Machine-learning estimates, not calculations

Cu2O (Pn-3m), complex of a C_i interstitial and a lithium atom at an interstitial site / ML-estimated HSE06 (remark: shallow levels aren't counted) / +2/+1 level relative to the VBM 0.04 eV
tetragonal GeO2, K_i defect paired with a vacant O site at nearest-neighbour distance / ML-HSE06 (remark: shallow levels aren't counted) / ε(+3/+1) − E_V 2.07 eV
diamond cubic silicon, substitutional Se dopant adjacent to vanadium in an interstitial position / ML-hybrid DFT (HSE06) / association energy (Se_Si^{0} + vanadium_i^{0} ⇌ (Se_Si–vanadium_i)^{0}, > 0 is attractive) 1.23 eV
3C-SiC, iodine at a silicon site next to nitrogen substituting for carbon / ML-predicted HSE06 (remark: shallow levels aren't counted) / +1/0 charge-state transition energy above the VBM 1.87 eV
fluorite CaF2, Be_Ca substitution paired with substitutional Y on the Ca sublattice / estimated HSE06 / binding energy (positive if they attract) (Fermi level at the conduction band's bottom) 0.18 eV
wurtzite GaN (P63mc), Cd_Ga-Cu_i pair / ML-estimated HSE06 / binding energy at E_F = the conduction band's bottom 0.72 eV
polar orthorhombic HfO2, Se_O–V_O pair in the -2 charge state / ML-predicted r2SCAN / migration barrier 3.34 eV
quartz (SiO2) (P3221), Mg substituting for Si paired with interstitial N / estimated HSE06 / pair binding energy for a Fermi level at the conduction band's bottom -1.48 eV
zinc-blende GaP, nearest-neighbour pair of Cr at an interstitial site and a single In atom replacing Ga / surrogate HSE06 / complex binding energy with E_F at the conduction band's bottom 0.11 eV
HfZrO4 (Pc), nearest-neighbor pair of a Li_i interstitial and an Al_Zr substitution, an ordered alloy / ML-estimated HSE06 / binding energy in the neutral charge state 5.13 eV
β-Ga2O3, Al on Ga's site next to Sr on Ga's site / estimated HSE06 / energy lowering upon pairing, Al_Ga(0) + Sr_Ga(+1) → Al_Ga–Sr_Ga(+1) 0.17 eV
MgO (Fm-3m), substitutional Na on the Mg sublattice beside C replacing an O atom / estimated HSE06 (remark: shallow levels aren't counted) / +5/+3 charge-state transition energy above the VBM 1.34 eV
bixbyite Y2O3, complex of one Ga atom in place of a host O atom and interstitial Co at nearest-neighbour separation / ML-estimated HSE06 (remark: shallow levels aren't counted) / ε(-1/-2) − E_V 5.3 eV
HfSiO4 (I41/amd), C on Hf's site next to interstitial Mn / surrogate HSE06 / energy lowering upon pairing, C_Hf(0) + Mn_i(+4) → C_Hf–Mn_i(+4) 2.72 eV
wurtzite ZnO, substitutional Ti on the Zn site immediately neighbouring one N atom in place of a host O atom / surrogate HSE06 / binding energy for E_F pinned at the conduction band's bottom 1.45 eV
Al2O3 (C2/m), migration of interstitial Ta, θ-phase, charge +2 / surrogate r2SCAN / energy barrier for diffusion (excluding formation) 1.58 eV